Formula, Space group, System, Theory, Work function [eV]
Ti3PN2, Immm, (015) surface, ML-r2SCAN meta-GGA, 3.41